All values below are estimates from a machine-learned model of what the named method would give, not calculations or measurements. Some random noise has been added.

The pair dissociation energy (energy needed to split the neutral pair into isolated neutral defects) obtained with ML-estimated HSE06 for the first-neighbour pair formed by Hf substituting for Ge and F on a host lattice site in Ge is 2.80 eV.
The pair binding energy (energy of the isolated neutral defects minus that of the neutral pair) obtained with ML-estimated HSE06 for zircon, ZrSiO4 with an interstitial Na atom sitting right next to Ge occupying one Zr site is 1.36 eV.
Checked the ML-estimated r2SCAN bulk-to-interface segregation energy for interstitial Ni at the interface between ErSi (CrB type) and SiGe(001) (remark: an idealized interface) and got about -1.6 eV.
For a single Al atom replacing Ge in the first coordination shell of a single Zn interstitial in SiGe, ordered as zinc blende (the real alloy is random) (remark: all defects neutral), the defect-pair binding energy expected from ML-estimated HSE06 is about 1.4 eV.
The value we adopt for the ML-estimated r2SCAN+rVV10 relaxed work of adhesion of the NiAl(110)-on-VC(001) (rock salt structure) interface carrying 0.57 ML of N (remark: this method has passed no lab check, and failed one on pairs that react) is about 1.3 J/m².
